# ML estimates for materials that may not exist (not first-principles results)

Compound & Space group & System & Theory & Antisite pair formation energy (nearby sites) [eV] \\
\hline
GeTe$_{7}$Y$_{2}$ & Cmmm & single Y ↔ Ge site swap, charge: 0 & ML-DFT (r2SCAN) & 1.28 \\
aluminum indium phosphide Al$_{7}$InP$_{8}$ & R3 & single Al ↔ P site swap, charge: 0 & ML-r²SCAN+rVV10 & 4.39 \\
Cs3InC & Pm-3m & In and Cs on each other's sites, charge: 0 & ML-DFT (r2SCAN) & 1.91 \\
LaAl$_{2}$Ni$_{4}$Ag intermetallic & Pmm2 & single Ag ↔ Ni site swap, charge: 0 & ML-DFT (r2SCAN) & 0.10 \\
LaOS & I4/mmm & single La ↔ S site swap, charge: 0 & ML-DFT (r2SCAN) & 8.32 \\
NO3Br & P21/m & Br and N on each other's sites, charge: 0 & ML-r²SCAN+U & 2.91 \\
Li$_{15}$Pd$_{4}$ intermetallic & I-43d & single Li ↔ Pd site swap, charge: 0 & ML-DFT (r2SCAN) & 0.84 \\
sodium yttrium fluoride NaYF$_{4}$ & I4$_{1}$/a & single Y ↔ Na site swap, charge: 0 & ML-DFT (r2SCAN) & 1.65 \\
titanium germanide Ti$_{3}$Ge & P4$_{2}$/n & single Ge ↔ Ti site swap, charge: 0 & ML-DFT (r2SCAN) & 2.62 \\
calcium magnesium chromium oxide Ca$_{2}$MgCrO$_{6}$ & P2$_{1}$/c & single Ca ↔ Cr site swap, charge: 0 & ML-DFT (r2SCAN) & 3.32 \\
O$_{11}$Si$_{2}$Ta$_{6}$ & P-3m1 & single Ta ↔ O site swap, charge: 0 & ML-DFT (r2SCAN) & 7.93 \\
As$_{4}$CdGa$_{4}$S & R3m & single Ga ↔ Cd site swap, charge: 0 & ML-DFT (r2SCAN) & 0.37 \\
barium aluminum arsenide Ba$_{3}$Al$_{2}$As$_{4}$ & C2/c & single Al ↔ Ba site swap, charge: 0 & ML-r²SCAN+rVV10 & 3.33 \\
Ca3GdCu2O8 & Amm2 & Gd and Ca on each other's sites, charge: 0 & ML-DFT (r2SCAN) & 0.08 \\
Bi2TiO5 & Cmc21 & Bi and Ti on each other's sites, charge: 0 & ML-DFT (r2SCAN) & 1.71 \\
ScSbO4 & P2/c & Sb and Sc on each other's sites, charge: 0 & ML-DFT (r2SCAN) & 1.18 \\